# Neural-network predictions for materials that may not exist (not simulated directly)

[ML-r2SCAN+rVV10 with HSE06 band edges] single-layer antimonene supported on Mo(111) (remark: this method failed a lab check): electron barrier height = 1.0 eV
[ML-r2SCAN+rVV10 with HSE06 band edges] single-layer ZrSe2 supported on NbS2 (remark: this method failed a lab check): electron barrier height = 1.0 eV
[ML-r2SCAN meta-GGA] Ac5Ga3 in P63/mcm, (10-12) surface: vacuum work function = 3.0 eV
[ML-HSE06 + spin-orbit coupling] Si0.46875Ge0.53125/Si0.4375Ge0.5625 on Si0.75Ge0.25(110) (remark: this method failed a lab check): valence band lineup (Si0.46875Ge0.53125 measured from Si0.4375Ge0.5625) = 0.0 eV
[ML-r2SCAN with HSE06 band edges] La5Si3/AlGaAs2(001) interface (remark: this method failed a lab check): electron barrier height = 0.5 eV
[ML-r2SCAN with HSE06 band edges] MoO3 in P212121, interstitial Mo (remark: further charges may be stable): acceptor level (0/−) above Ev = 3.0 eV
[ML-r2SCAN meta-GGA] magnesium hafnium oxide MgHf2O5 in P2_1/c, #14, (111) surface plane: E_vac − E_VBM = 6.8 eV
[ML-r2SCAN+rVV10] bilayer PbO (remark: this method failed a lab check): work of separation W_sep = 0.35 J/m²
[ML-r2SCAN meta-GGA] Lu5Si3 on β-Ga2O3(100): γ_int = -4.7 J/m²
[ML-r2SCAN+rVV10] single-layer arsenene supported on Au(100): rigid work of separation = 1.0 J/m²
[ML-r2SCAN, quasi-harmonic to first order] Ac3Ge3As4 in I-43d, #220: mean linear thermal expansion coefficient at 300 K from r2SCAN = 15 10⁻⁶/K
[ML-r2SCAN meta-GGA] amorphous silicon tantalum strontium oxide (Si0.62Ta0.26Sr0.12O2.01) (remark: a learned potential made the glass): predicted energy gap including band tails = 4.0 eV
[ML-r2SCAN meta-GGA] (021)-oriented RbZn2(BO3)Cl2 surface in C2/c, #15, from the bulk band edges: E_vac − E_VBM = 7.2 eV
[ML-r2SCAN with HSE06 band edges] HgZnO2 in R-3m, Ga on Zn's site (remark: further charges may be stable): donor level (+/0) above Ev = 2.0 eV
[ML-r2SCAN+rVV10] ZrW2(100) deposited on Zn2SiO4(21-31) (remark: this method failed a lab check): W_sep = 3.3 J/m²
[ML-r2SCAN meta-GGA] ZrNi2Ga on AlGaAs2(001): γ_int = 0.4 J/m²
[ML-r2SCAN+U] ErFe3(BO3)4 in P-1, #2 (remark: without LO-TO splitting): ω_max(Γ) = 1330 cm^-1
[ML-HSE06 hybrid DFT] Li2ZnSi9Ge8 in P2_1, #4: predicted bandgap = 0.9 eV
[ML-HSE06 hybrid DFT] Ba2MnTeSe2 in Pnma, (100) surface, from the bulk band edges: E_vac − E_VBM = 5.1 eV
[ML-r2SCAN+rVV10] amorphous As-Te-Se-Si (39 at.% Te, 12 at.% Se and 7 at.% Si, balance As) (remark: a learned potential made the glass): formation energy = 0.0 eV/atom
[ML-r2SCAN meta-GGA] Y3InS2Sn2 in R-3m, #166: K0 = 63 GPa
[ML-r2SCAN+rVV10] amorphous Te-Al (35 at.% Al, balance Te) (remark: a learned potential made the glass): mass density = 4.7 g/cm³
[ML-r2SCAN meta-GGA] holmium copper oxide Ho2Cu2O5 in Pnma, #62, (100) surface plane, from the bulk band edges (remark: 4f levels left out): E_vac − E_VBM = 5.4 eV
[ML-HSE06 hybrid DFT] K2Ca6Si4O15 in P2/c, #13, substitutional N on the O site (remark: further charges may be stable): acceptor level (0/−) above Ev = 2.1 eV